CaAg2Cd9 in I41/amd by ML-r²SCAN -> electron-phonon resistivity at 300 K 23.0 μΩ·cm
Ca3 Co4 Mg1 O12 in Pmm2, no. 25 by ML-HSE06 -> high-frequency relative permittivity 6.78
Cu5 Zr3 in P4/mmm, no. 123, (104)-oriented surface by ML-r²SCAN -> WF 4.02 eV
Cs4 Li1 Rb3 S12 Sn4 in P21/m, no. 11, (10-2)-oriented surface by ML-r²SCAN -> ionization energy 4.54 eV